Rough figures, taken from calculations and perturbed at random

crystal & system & functional & result \\
\hline
monoclinic HfO2 & Sr occupying one Hf site and substitutional Zr on the Hf site on neighbouring sites & approximate HSE06 & pair binding energy for a Fermi level at the conduction band's bottom -0.14 eV \\
theta-Al2O3 & Hf in place of one Al atom & approximate HSE06 & transition level for +1/0 relative to the VBM 5.68 eV \\